Calculated results with some random noise added

Q: What does approximate r2SCAN give for interstitially diffusing H in the -1 charge state in bulk 2H-MoS2?
A: The energy barrier for diffusion (excluding formation) (within the (0 0 1) plane) is 0.25 eV.

Task: estimate the approximate HSE06 result for the N_O-V_O complex in α-quartz SiO2 (remark: N_O–v_O(+2) has rearranged away from the named sites; N_O–v_O(+1) has rearranged away from the named sites).
Answer: +2/+1 level below the conduction band minimum 7.43 eV